{"compound": "ZnCuBi", "space_group": "P6₃mc, #186", "method": "ML-r2SCAN meta-GGA", "cohesion energy [eV atom⁻¹]": 2.4}
{"compound": "CuAl₂Sn₂P₅", "space_group": "C2, #5", "method": "ML-r2SCAN meta-GGA", "cohesion energy [eV atom⁻¹]": 3.8}
{"compound": "CuLiSO₃F₃", "space_group": "R-3, #148", "method": "ML-r²SCAN+rVV10", "cohesion energy [eV atom⁻¹]": 4.1}
{"compound": "Mg₃Al₂Sb₂Te₃", "space_group": "C2, #5", "method": "ML-r²SCAN+rVV10", "cohesion energy [eV atom⁻¹]": 3.2}
{"compound": "MgGa₂Po₃Se", "space_group": "I-4m2, #119", "method": "ML-r²SCAN+rVV10", "cohesion energy [eV atom⁻¹]": 3.0}
{"compound": "OsB₁₂", "space_group": "Fm-3m, #225", "method": "ML-r2SCAN meta-GGA", "cohesion energy [eV atom⁻¹]": 6.4}
{"compound": "HfIn₁₅Sn₄", "space_group": "P4/mmm, #123", "method": "ML-r2SCAN meta-GGA", "cohesion energy [eV atom⁻¹]": 2.7}
{"compound": "Na₄LaPrSc₂Te₈", "space_group": "Pm, #6", "method": "ML-r²SCAN+rVV10", "cohesion energy [eV atom⁻¹]": 4.1}
{"compound": "SrGePPdRh₂", "space_group": "C2/c, #15", "method": "ML-r2SCAN meta-GGA", "cohesion energy [eV atom⁻¹]": 4.8}
{"compound": "In4GaP6", "space_group": "Cc", "method": "ML-r²SCAN+rVV10", "cohesion energy [eV atom⁻¹]": 3.4}
{"compound": "Ti2MoB2", "space_group": "Cmmm", "method": "ML-r2SCAN meta-GGA", "cohesion energy [eV atom⁻¹]": 6.2}
{"compound": "Ta6Ti11In6N30", "space_group": "P2/m", "method": "ML-r2SCAN meta-GGA", "cohesion energy [eV atom⁻¹]": 6.0}
{"compound": "Fe₃Ga₂Ge", "space_group": "P6₃/mmc, #194", "method": "ML-r2SCAN meta-GGA", "cohesion energy [eV atom⁻¹]": 4.0}
{"compound": "NbMoAl₂", "space_group": "Pmmm, #47", "method": "ML-r2SCAN meta-GGA", "cohesion energy [eV atom⁻¹]": 5.1}
{"compound": "NiBi", "space_group": "P4/mmm, #123", "method": "ML-r²SCAN+rVV10", "cohesion energy [eV atom⁻¹]": 3.6}
{"compound": "SrSc4Ni6P9W3", "space_group": "Imm2", "method": "ML-r2SCAN meta-GGA", "cohesion energy [eV atom⁻¹]": 5.3}
{"compound": "SnZr₁₅O₃₂", "space_group": "P1, #1", "method": "ML-r2SCAN meta-GGA", "cohesion energy [eV atom⁻¹]": 7.4}
{"compound": "Fr4TiH6", "space_group": "R-3c", "method": "ML-r²SCAN+rVV10", "cohesion energy [eV atom⁻¹]": 2.3}
{"compound": "WGa₁₂", "space_group": "Im-3, #204", "method": "ML-r2SCAN meta-GGA", "cohesion energy [eV atom⁻¹]": 3.2}
{"compound": "CeMg2Si2", "space_group": "I4/mmm", "method": "ML-r2SCAN meta-GGA", "cohesion energy [eV atom⁻¹]": 3.8}
{"compound": "Y₆Mg₇In₅Ag₂", "space_group": "P4/mmm, #123", "method": "ML-r2SCAN meta-GGA", "cohesion energy [eV atom⁻¹]": 3.1}
{"compound": "Ba4Sr6Pd3Rh3", "space_group": "I-4m2", "method": "ML-r2SCAN meta-GGA", "cohesion energy [eV atom⁻¹]": 3.3}
{"compound": "TlNpCl₆", "space_group": "P-31m, #162", "method": "ML-r²SCAN+rVV10", "cohesion energy [eV atom⁻¹]": 3.6}
{"compound": "Np₂H₂Br₃Cl", "space_group": "P3m1, #156", "method": "ML-r²SCAN+rVV10", "cohesion energy [eV atom⁻¹]": 4.2}
{"compound": "Ti₂SnO", "space_group": "P4/mmm, #123", "method": "ML-r2SCAN meta-GGA", "cohesion energy [eV atom⁻¹]": 5.3}
{"compound": "Si₇GeBi₂H₁₄O₁₂", "space_group": "P-42m, #111", "method": "ML-r²SCAN+rVV10", "cohesion energy [eV atom⁻¹]": 4.4}
{"compound": "TaTi₄InNi₂Pd₂", "space_group": "P1, #1", "method": "ML-r2SCAN meta-GGA", "cohesion energy [eV atom⁻¹]": 5.0}
{"compound": "SnPtH₂F₈", "space_group": "P-1, #2", "method": "ML-r²SCAN+rVV10", "cohesion energy [eV atom⁻¹]": 3.7}
{"compound": "Tl₂PbScIn₃S₈", "space_group": "C2/m, #12", "method": "ML-r2SCAN meta-GGA", "cohesion energy [eV atom⁻¹]": 3.7}
{"compound": "Ba₂Ru₂Cu₄Ag₅", "space_group": "C2/m, #12", "method": "ML-r2SCAN meta-GGA", "cohesion energy [eV atom⁻¹]": 3.5}
{"compound": "Zn2TeO", "space_group": "Pna21", "method": "ML-r²SCAN+rVV10", "cohesion energy [eV atom⁻¹]": 3.1}
{"compound": "Pd5Ir6Ga", "space_group": "Cmmm", "method": "ML-r2SCAN meta-GGA", "cohesion energy [eV atom⁻¹]": 5.5}